hexagonal La3Ca2Al5Sn (P-6m2, #187) / ML-DFT-r2SCAN / R at λ = 633 nm 56.1 %
trigonal Ta2Be3 (P31m, #157) / ML-DFT-r2SCAN / R at λ = 633 nm 56.2 %
SrMg2FeCuPd9 (P4/mmm) / ML-DFT-r2SCAN / R at λ = 633 nm 59.9 %
orthorhombic Co3In11 (Immm, #71) / ML-DFT-r2SCAN / R at λ = 633 nm 63.3 %